Estimates for ideal, clean interfaces

Q: What does estimated r2SCAN+rVV10 give for orthorhombic Ca2Ge(001) deposited on orthorhombic BaCl2(001)?
A: The work of separation is 0.97 J/m².

Task: estimate the estimated r2SCAN+rVV10 result for tetragonal Pt3Ge(112) deposited on cubic Co2FeAl(110).
Answer: work of separation 3.74 J/m²

Task: estimate the estimated r2SCAN+rVV10 result for cubic NbC(100) deposited on hexagonal Co(10-10).
Answer: work of separation 2.84 J/m²

Q: What does estimated r2SCAN+rVV10 give for a film of Nb(110) on β-YF3-type YF3(111) (remark: this method failed a lab check: a work of adhesion's change between two substrates)?
A: The work of separation is 0.95 J/m².

Q: What does estimated r2SCAN+rVV10 give for tetragonal V8N(100) deposited on hexagonal TaB2(10-11)?
A: The work of separation is 5.71 J/m².

Q: What does estimated r2SCAN+rVV10 give for cubic TmTl(100) deposited on rhombohedral Ga2O3(0001) (remark: this method failed a lab check: work of separation)?
A: The work of separation is 3.25 J/m².

Q: What does estimated r2SCAN+rVV10 give for a film of CuZn(110) on anti-rutile-type Ti2N(101) (remark: this method has passed no lab check, and failed one on pairs that react)?
A: The work of separation is 2.7 J/m².

Q: What does estimated r2SCAN+rVV10 give for trigonal La2O2S(01-11) deposited on cubic Rb2O(110)?
A: The work of separation is 0.7 J/m².

Task: estimate the estimated r2SCAN+rVV10 result for cubic TiN(100) deposited on cubic Mo3Al2C(100).
Answer: work of separation 3.01 J/m²

Q: What does estimated r2SCAN+rVV10 give for a film of La(001) on FeB-type TiB(101) (remark: this method has passed no lab check, and failed one on pairs that react)?
A: The work of separation is 2.85 J/m².

Q: What does estimated r2SCAN+rVV10 give for I-4 InPS4(100) on P21/c Ca3WO6(001)?
A: The work of separation is 0.44 J/m².

Q: What does estimated r2SCAN+rVV10 give for Pnma Pt2Ge3(100) on P-3m1 PdTe2(0001)?
A: The work of separation is 1.55 J/m².

Q: What does estimated r2SCAN+rVV10 give for a film of Cu(111) on rock salt-type KCl(001) (remark: this method failed a lab check: a work of adhesion's change between two substrates)?
A: The work of separation is 0.37 J/m².

Task: estimate the estimated r2SCAN+rVV10 result for cubic K(100) deposited on hexagonal Ho(0001).
Answer: work of separation 0.72 J/m²

Task: estimate the estimated r2SCAN+rVV10 result for hexagonal HfB2(10-11) deposited on rhombohedral Bi(0001).
Answer: work of separation 0.98 J/m²

Task: estimate the estimated r2SCAN+rVV10 result for cubic Pd(110) deposited on cubic ScPt3(110).
Answer: work of separation 4.7 J/m²

Q: What does estimated r2SCAN+rVV10 give for hexagonal ZnS(10-10) deposited on monoclinic SrNb2O6(011)?
A: The work of separation is 0.78 J/m².

Task: estimate the estimated r2SCAN+rVV10 result for cubic ZrN(100) deposited on orthorhombic Sr2Ge(010) (remark: this method failed a lab check: work of separation).
Answer: work of separation 1.1 J/m²

Q: What does estimated r2SCAN+rVV10 give for F-43m ZnTe(110) on Immm CsS(101)?
A: The work of separation is 0.4 J/m².

Task: estimate the estimated r2SCAN+rVV10 result for orthorhombic NiGe(011) deposited on orthorhombic IrSi(011).
Answer: work of separation 3.43 J/m²

Task: estimate the estimated r2SCAN+rVV10 result for cubic Ag3PO4(100) deposited on orthorhombic SrHfO3(010).
Answer: work of separation 1.78 J/m²

Task: estimate the estimated r2SCAN+rVV10 result for Fm-3m Ca(110) on Im-3m Cr(100).
Answer: work of separation 1.65 J/m²

Task: estimate the estimated r2SCAN+rVV10 result for cubic Al(100) deposited on orthorhombic NdBO3(101) (remark: this method failed a lab check: work of separation).
Answer: work of separation 0.74 J/m²

Q: What does estimated r2SCAN+rVV10 give for cubic Co2MnAl(100) deposited on hexagonal HfB2(11-20)?
A: The work of separation is 4.58 J/m².